Estimated by a model fitted to DFT

| compound | space group | system | method | remark | result |
|---|---|---|---|---|---|
| beta-gallium(III) oxide | #12 | Sn_Ga–N_O pair | ML-HSE06 | - | E_bind (N_O⁺ + Sn_Ga⁺ ⇌ (N_O–Sn_Ga)²⁺, > 0 is attractive) -0.52 eV |
| zinc blende ZnSe | #216 | W_Zn–Sc_Zn pair | ML-predicted HSE06 | shallow levels aren't counted | triple donor level (3+/2+) above Ev 0.77 eV |
| baddeleyite-type hafnia | - | Sn_Hf–Lu_Hf pair | estimated HSE06 | shallow levels aren't counted | transition level (-/3-) above Ev 4.73 eV |
| zinc blende gallium phosphide | #216 | S diffusing interstitially, charge state +2 | estimated r2SCAN | - | migration barrier 1.33 eV |
| monoclinic zirconium dioxide | #14 | vanadium diffusing interstitially, charge state +5 | surrogate HSE06 | - | migration barrier 1.92 eV |
| bixbyite indium(III) oxide | #206 | diffusion of In-site Cd via In vacancies, charge state -4 | surrogate r2SCAN | - | migration barrier 2.12 eV |
| sapphire (aluminum oxide) | - | Nb_Al–Cl_O pair | surrogate HSE06 | shallow levels aren't counted | double donor level (2+/+) below Ec 3.73 eV |
| disilicon dinitride oxide | #36 | F_i–Ti_Si pair | ML-predicted HSE06 | shallow levels aren't counted | transition level (3-/4-) above Ev 6.55 eV |
| wurtzite aluminum nitride | #186 | Cl_i–Te_N pair | ML-predicted HSE06 | - | E_bind (Te_N⁺ + Cl_i⁺ ⇌ (Te_N–Cl_i)²⁺, > 0 is attractive) -0.06 eV |
| zinc telluride | #216 | W_Zn–Lu_Zn pair | ML-estimated HSE06 | - | E_bind (Lu_Zn⁺ + W_Zn⁰ ⇌ (Lu_Zn–W_Zn)⁺, > 0 is attractive) 0.21 eV |
| ceria (CeO2) | Fm-3m | Ni on Ce's site next to interstitial Na | ML-predicted HSE06 | - | E_bind (Ni_Ce⁰ + Na_i⁺ ⇌ (Ni_Ce–Na_i)⁺, > 0 is attractive) 0.59 eV |
| rutile tin dioxide | #136 | Si_Sn–F_O pair | ML-HSE06 | - | E_bind (F_O⁺ + Si_Sn⁰ ⇌ (F_O–Si_Sn)⁺, > 0 is attractive) 0.43 eV |
| alpha-gallium nitride | - | K_i–Sc_Ga pair | ML-predicted HSE06 | - | E_bind (neutral defects, > 0 is attractive) 0.15 eV |
| alpha-quartz GeO2 | P3121 | Ba on Ge's site next to Hf on Ge's site | estimated HSE06 | - | E_bind (Ba_Ge²⁻ + Hf_Ge⁰ ⇌ (Ba_Ge–Hf_Ge)²⁻, > 0 is attractive) 0.24 eV |
| 3C-silicon carbide | #216 | Cr diffusing interstitially, charge state +3 | ML-predicted HSE06 | - | migration barrier 3.21 eV |
| CaF2 | Fm-3m | W on Ca's site next to a vacancy of Ca | ML-estimated HSE06 | - | E_bind (W_Ca²⁺ + V_Ca²⁻ ⇌ (W_Ca–V_Ca)⁰, > 0 is attractive) 1.7 eV |